Machine-learning estimates, not calculations

compound  functional  remark  work of separation [J/m^2]
CuAu₃(100)/MgF₂(100) interface  ML-r2SCAN+rVV10  this method failed a lab check: work of separation  0.39